# Properties predicted by machine learning for known or invented materials (not first-principles results)

Within ML-r²SCAN, Al3Sc on amorphous HfO2 (remark: a learned potential made the glass; this method failed a lab check) is found to have an eWF of 3.5 eV.

Within ML-HSE06+SOC, the interface of Al0.5Ga0.5As with In0.75Al0.25As, coherently strained to (001)-oriented GaAs (remark: this method failed a lab check) is found to have a valence band step from In0.75Al0.25As to Al0.5Ga0.5As of -0.4 eV.

Mn9H11V3O2 [P-1] was studied in ML-HSE, where its estimated band-gap energy equals 0.4 eV.

Cr2Ba3Se6 [R-3c] was studied in ML-r²SCAN, where its Tr(κ_L)/3 of the isotopically pure material at 300 K (BTE, r2SCAN functional) equals 1.3 W/m·K.

Zn9Al2Rh(10-10) [P6_3/mmc] was studied in ML-r²SCAN, where its adsorption energy E_ads of H at the r2SCAN level equals -0.1 eV.

Within ML-r²SCAN, PdCaGa2O6(10-1) [P2_1/m] is found to have an ionization potential of 5.9 eV.

The (0001) surface of Zr2CSe [P63/mmc] was studied in ML-GGA-PBEsol, where its E_vac − E_F equals 5.1 eV.

Within ML-r²SCAN, AlTa2Li4N4F5 [Pmc2_1] is found to have a Tr(κ_L)/3 of the isotopically pure material at 300 K (BTE, r2SCAN functional) of 6 W/m·K.

Within ML-r²SCAN, CoPd2 [P-6m2] is found to have an elastic shear modulus of 64 GPa.

Within ML-r²SCAN+rVV10, CdAlSc2SbTe3S [P2_1/m] is found to have an estimated band-gap energy of 0.4 eV.

Within ML-r²SCAN+rVV10 with HSE06 band edges, P63/mmc Ti(0001) on R-3m TlSbTe2(0001) (remark: this method failed a lab check) is found to have a barrier height Φ_Bn of -0.2 eV.

Within ML-DD-RSH-CAM, a vanadium atom occupying a Hf lattice site in ordered Hf0.875Zr0.125O2 [P1] (remark: further charges may be stable) is found to have a (+/0) donor level above the valence band of 1.8 eV.

NbLa3O7 [Cmcm] was studied in ML-HSE, where its high-frequency dielectric constant equals 4.4.

Within ML-r²SCAN+rVV10 with HSE06 band edges, vanadium(110) deposited on ceria(110) is found to have a barrier height Φ_Bn of 0.5 eV.

two-layer HfNCl (bulk space group 59) was studied in ML-r²SCAN+rVV10 (remark: this method failed a lab check), where its reversible work of separation per unit interface area equals 0.25 J/m^2.

Ge3Mo2C3N8 [P4mm] was studied in ML-HSE, where its estimated band-gap energy equals 1.1 eV.